Estimates for ideal, clean interfaces

Zr(0001) on OsO2(110) (rutile structure) by ML-estimated r²SCAN+rVV10 (remark: this method has passed no lab check, and failed one on pairs that react) -> work of separation 5.51 J/m²
monoclinic TaSe$_3$(001)/hexagonal Mg(10-10) junction by ML-estimated r²SCAN+rVV10 -> work of separation 1.13 J/m²
cubic Cu$_{15}$Si$_4$(110)/cubic Ag$_2$O(110) junction by ML-estimated r²SCAN+rVV10 (remark: this method failed a lab check: work of separation) -> work of separation 2.3 J/m²
cubic Nb$_3$Au(110)/cubic Mg$_2$Si(110) junction by ML-estimated r²SCAN+rVV10 (remark: this method failed a lab check: work of separation) -> work of separation 3.02 J/m²
cubic ZrB$_{12}$(111)/cubic CdTe(110) junction by ML-estimated r²SCAN+rVV10 (remark: this method failed a lab check: work of separation) -> work of separation 0.94 J/m²
hexagonal CaAgP(10-10)/cubic Mg$_2$Sn(111) junction by ML-estimated r²SCAN+rVV10 -> work of separation 1.35 J/m²
tetragonal CoPt(100)/orthorhombic ScGe(010) junction by ML-estimated r²SCAN+rVV10 -> work of separation 3.88 J/m²
Pnma Co2Si(100) on P4/mcc NbTe4(110) by ML-estimated r²SCAN+rVV10 -> work of separation 2.28 J/m²
I-42d CuAlTe2(110) on Fm-3m Mg2Sn(110) by ML-estimated r²SCAN+rVV10 -> work of separation 0.6 J/m²
tetragonal Ga$_2$AsP(100) [zincblende (110)]/cubic SnTe(110) junction by ML-estimated r²SCAN+rVV10 -> work of separation 0.47 J/m²
orthorhombic Nb$_2$C(100)/cubic Au(111) junction by ML-estimated r²SCAN+rVV10 -> work of separation 3.31 J/m²
monoclinic HfTe$_3$(001)/tetragonal BaTiO$_3$(110) junction by ML-estimated r²SCAN+rVV10 (remark: this method failed a lab check: work of separation) -> work of separation 0.45 J/m²
hexagonal Ho(10-10)/orthorhombic FeP$_2$(001) junction by ML-estimated r²SCAN+rVV10 (remark: this method failed a lab check: work of separation) -> work of separation 3.76 J/m²
cubic Pt(110)/tetragonal KN$_3$(100) junction by ML-estimated r²SCAN+rVV10 (remark: this method failed a lab check: work of separation) -> work of separation 0.93 J/m²
cubic VH$_2$(111)/cubic PdAs$_2$(111) junction by ML-estimated r²SCAN+rVV10 -> work of separation 1.67 J/m²
rhombohedral Tl$_2$O(0001)/orthorhombic AlGaN$_2$(010) [wurtzite (10-10)] junction by ML-estimated r²SCAN+rVV10 -> work of separation 0.68 J/m²
cubic FeRh(100)/trigonal Te(10-10) junction by ML-estimated r²SCAN+rVV10 (remark: this method failed a lab check: work of separation) -> work of separation 2.55 J/m²
cubic C(110)/cubic Mg$_2$Si(110) junction by ML-estimated r²SCAN+rVV10 -> work of separation 2.81 J/m²
orthorhombic Au$_2$O$_3$(110)/rhombohedral BiI$_3$(01-12) junction by ML-estimated r²SCAN+rVV10 -> work of separation 1.2 J/m²
hexagonal SrAgP(10-12)/cubic KCl(100) junction by ML-estimated r²SCAN+rVV10 -> work of separation 0.46 J/m²
Al(001) bonded to TaN-terminated ε-TaN-structured TaN(0001) by ML-estimated r²SCAN+rVV10 (remark: this method has passed no lab check, and failed one on pairs that react) -> work of separation 2.3 J/m²
rhombohedral LiRhO$_2$(0001)/cubic Si(110) junction by ML-estimated r²SCAN+rVV10 -> work of separation 0.97 J/m²
I4/mmm VNi3(101) on Fm-3m Mg2Ge(110) by ML-estimated r²SCAN+rVV10 (remark: this method failed a lab check: work of separation) -> work of separation 3.17 J/m²
cubic MgAg(110)/hexagonal TaB$_2$(10-12) junction by ML-estimated r²SCAN+rVV10 -> work of separation 2.39 J/m²
hexagonal Zn(0001)/orthorhombic YSi(001) junction by ML-estimated r²SCAN+rVV10 -> work of separation 1.69 J/m²
cubic Pt(110)/hexagonal V$_2$AlC(0001) junction by ML-estimated r²SCAN+rVV10 -> work of separation 5.64 J/m²
rhombohedral CaSnF$_6$(01-12)/rhombohedral RbHoSe$_2$(10-14) junction by ML-estimated r²SCAN+rVV10 -> work of separation 0.5 J/m²
cubic KBr(100)/tetragonal HfSiO$_4$(110) junction by ML-estimated r²SCAN+rVV10 -> work of separation 0.3 J/m²
Ag(001) bonded to YAlO$_3$(010) by ML-estimated r²SCAN+rVV10 (remark: this method failed a lab check: a work of adhesion's change between two substrates) -> work of separation 1.41 J/m²
Fm-3m Al(100) on P4/nmm CaHI(001) by ML-estimated r²SCAN+rVV10 (remark: this method failed a lab check: work of separation) -> work of separation 0.21 J/m²
cubic PaAs(100)/cubic TiW(100) [bcc (100)] junction by ML-estimated r²SCAN+rVV10 -> work of separation 2.7 J/m²
cubic NdB$_6$(111)/trigonal ZrSe$_2$(0001) junction by ML-estimated r²SCAN+rVV10 (remark: this method failed a lab check: work of separation) -> work of separation 0.47 J/m²